At the ML-r2SCAN level, Eu₁₂Pa₅Co₁₈O₃₀ (space group Immm) shows a spin polarisation of current of 19 %.